| Compound | Symmetry | Case | Functional | Remark | Result |
|---|---|---|---|---|---|
| amorphous Al₀.₉₄Sr₀.₀₆O₀.₄₇N₀.₆₇ | - | - | ML-r2SCAN+rVV10 | a learned potential made the glass | formation energy per atom -2.07 eV atom⁻¹ |
| TiV8 | C2/m | (31-1) surface | ML-r²SCAN | - | surface energy 2.37 J/m² |
| Al₆Zn₃Te₈Se₄ | I4̄ | - | ML-HSEsol | - | static k value 9.0 |
| monolayer HfS2 on Pt3Sn(111) | - | - | ML-r2SCAN+rVV10 with HSE06 band edges | this method failed a lab check | Schottky barrier height for electrons 0.44 eV |
| LiSnSbTe3 | P3m1 | - | ML-r2SCAN+rVV10 | - | average electron effective mass 0.249 mₑ |
| BaF₂(110) on MgO(100) | - | - | ML-r2SCAN+rVV10 with HSE06 band edges | - | valence band step from MgO to BaF₂ -3.34 eV |
| PtPb₄/GaAs(001) metal-semiconductor junction | - | - | ML-r2SCAN with HSE06 band edges | this method failed a lab check | Schottky barrier height for electrons 0.80 eV |
| Mg₅(BO₃)₃F | Pnma | substitutional phosphorus impurity at the oxygen site (P(O)) | ML-r2SCAN with HSE06 band edges | further charges may be stable | transition level ε(+1/0) measured from the VBM 2.59 eV |
| LiPt₃Zr | P6̄2m | (112̄0) facet | an ML model of the study of adsorption in HSE06+D4 (starting from r2SCAN's structures) | - | O adsorption energy (HSE06+D4) -0.58 eV |
| orthorhombic ZWP | - | substitutional fluorine impurity at the oxygen site (F(O)) | ML-r2SCAN with HSE06 band edges | further charges may be stable | transition level ε(+1/0) measured from the VBM 3.94 eV |
| interface of In₀.₂₅Ga₀.₇₅As₀.₈₇₅Sb₀.₁₂₅ with In₀.₃₇₅Al₀.₅Ga₀.₁₂₅As, (001) orientation, at the in-plane lattice constant of In₀.₆₈₇₅Al₀.₃₁₂₅P | - | - | ML-HSE06 + SOC | this method failed a lab check | conduction band step from In₀.₂₅Ga₀.₇₅As₀.₈₇₅Sb₀.₁₂₅ to In₀.₃₇₅Al₀.₅Ga₀.₁₂₅As 0.40 eV |
| CaBeZnN2 | I4/mcm | - | ML-HSE | - | high-frequency dielectric constant 5.27 |
| Ag16Cu8GaO4(PO4)7 | P1 | - | ML-r²SCAN | - | predicted band gap E_g 0.09 eV |
| ML MoTe₂ in contact with 1T-TaS₂ | - | - | ML-r2SCAN+rVV10 | - | unrelaxed work of adhesion 0.34 J/m² |
| U₃Ga | Pm3̄n | - | ML-GGA-PBEsol | - | compression modulus 140 GPa |
| lithium niobate | P6₃ | - | ML-r2SCAN+U | - | G-modulus 52 GPa |
| C₉H₅ClN₂OS | P1̄ | - | ML-r2SCAN+rVV10 | - | G-modulus 5.8 GPa |
| amorphous HfO₂–Y₂O₃–SiO₂ (79.1 mol% HfO₂, 9.9 mol% Y₂O₃, 11 mol% SiO₂) | - | - | ML-r2SCAN with HSE06's shift | a learned potential made the glass; this method failed a lab check | predicted optical band gap (Tauc) 5.59 eV |
| Mn8SiGe4 | P6/mmm | - | ML-GGA-PBEsol | - | room-temperature resistivity 88 μΩ cm |
| amorphous Al₀.₄₂Si₀.₃₉La₀.₁₉O₁.₁₅N₀.₃₆ | - | - | ML-r²SCAN | a learned potential made the glass | formation energy per atom -2.68 eV atom⁻¹ |
| LiCoO₂(0001) on Ba₂PCl(101̄4) | - | - | ML-r2SCAN+rVV10 with HSE06 band edges | - | valence band step from Ba₂PCl to LiCoO₂ -2.22 eV |
| CsGa₂SiTe₄ | P2 | (112̄) facet, from the bulk band edges | ML-r2SCAN+rVV10 | - | ionization potential (IP) 4.88 eV |
| Sr2CaPt | Cmcm | - | ML-r2SCAN+rVV10 | - | predicted band gap E_g 0.00 eV |
| YTl₂ZnBO₅ | C2/c | - | ML-r²SCAN | - | enthalpy of formation -2.16 eV atom⁻¹ |